amorphous SiO2/HfO2 with an oxide layer of 50% Mg and 50% Pm; ML-DFT-r2SCAN (remark: a learned potential made the glass; this method failed a lab check; the HfO2 is largely crystalline); V_t shift -0.460 V
(In,Y)O_x-inserted amorphous SiO2/HfO2 at a cation dose of 3.6×10¹⁴ cm⁻² (50% In, 50% Y); ML-DFT-r2SCAN (remark: a learned potential made the glass; this method failed a lab check; the HfO2 is largely crystalline); V_t shift -0.263 V
a-SiO2/a-HfO2 (oxide layer: 50% Sm + 50% Ta); ML-DFT-r2SCAN (remark: a learned potential made the glass; this method failed a lab check; the HfO2 is largely crystalline); V_t shift -0.246 V
amorphous SiO2/HfO2 with an oxide layer of 50% Nd and 50% Zr; ML-DFT-r2SCAN (remark: a learned potential made the glass; this method failed a lab check; the HfO2 is largely crystalline); V_t shift -0.350 V
(Ge,Sm)O_x-inserted amorphous SiO2/HfO2 at a cation dose of 3.6×10¹⁴ cm⁻² (50% Ge, 50% Sm); ML-DFT-r2SCAN (remark: a learned potential made the glass; this method failed a lab check; the HfO2 is largely crystalline); V_t shift -0.263 V
a-SiO2/a-HfO2 (oxide layer: 50% Cs + 50% W); ML-DFT-r2SCAN (remark: a learned potential made the glass; this method failed a lab check; the HfO2 is largely crystalline); V_t shift -1.230 V
a-SiO2/a-HfO2 (oxide layer: 75% V + 25% Te); ML-DFT-r2SCAN (remark: a learned potential made the glass; this method failed a lab check; the HfO2 is largely crystalline); V_t shift -0.474 V
a-SiO2/a-HfO2 (oxide layer: 75% Nb + 25% Ta); ML-DFT-r2SCAN (remark: a learned potential made the glass; this method failed a lab check; the HfO2 is largely crystalline); V_t shift -0.232 V
a-SiO2/a-HfO2 interface with YO_x interlayer (Y dose 3.6×10¹⁴ cm⁻²); ML-DFT-r2SCAN (remark: a learned potential made the glass; this method failed a lab check; the HfO2 is largely crystalline); V_t shift -0.389 V
a-SiO2/a-HfO2 (oxide layer: 75% Ga + 25% Sr); ML-DFT-r2SCAN (remark: a learned potential made the glass; this method failed a lab check; the HfO2 is largely crystalline); V_t shift -0.316 V
a-SiO2/a-HfO2 (oxide layer: 50% Be + 50% P); ML-DFT-r2SCAN (remark: a learned potential made the glass; this method failed a lab check; the HfO2 is largely crystalline); V_t shift -0.133 V
a-SiO2/a-HfO2 (oxide layer: 75% B + 25% Ca); ML-DFT-r2SCAN (remark: a learned potential made the glass; this method failed a lab check; the HfO2 is largely crystalline); V_t shift -0.463 V
a-SiO2/a-HfO2 (oxide layer: 75% Ac + 25% Ti); ML-DFT-r2SCAN (remark: a learned potential made the glass; this method failed a lab check; the HfO2 is largely crystalline); V_t shift -0.493 V
amorphous SiO2/HfO2 with an oxide layer of 75% Ba and 25% Te; ML-DFT-r2SCAN (remark: a learned potential made the glass; this method failed a lab check; the HfO2 is largely crystalline); V_t shift -1.191 V
(Al,Mg)O_x-inserted amorphous SiO2/HfO2 at a cation dose of 10.9×10¹⁴ cm⁻² (50% Al, 50% Mg); ML-DFT-r2SCAN (remark: a learned potential made the glass; this method failed a lab check; the HfO2 is largely crystalline); V_t shift -0.129 V
a-SiO2/a-HfO2 (oxide layer: 75% Zr + 25% Ge); ML-DFT-r2SCAN (remark: a learned potential made the glass; this method failed a lab check; the HfO2 is largely crystalline); V_t shift -0.095 V